Machine-learning estimates, not calculations

P-6m2 MoP(10-10) deposited on P63/m Nb3Te4(10-10) | estimated r²SCAN+rVV10 | interface separation energy: 1.5 J m-2
Fm-3m Au(111) on Fm-3m K2Pt(111) | estimated r²SCAN+rVV10 (remark: this method failed a lab check: work of separation) | interface separation energy: 0.74 J m-2
Pnma Co2Si(100) on P63/mmc Ru(0001) | estimated r²SCAN+rVV10 | interface separation energy: 4.69 J m-2
R-3 CaSnO3(10-14) on Pm-3m SrTiO3(110) | estimated r²SCAN+rVV10 | interface separation energy: 1.83 J m-2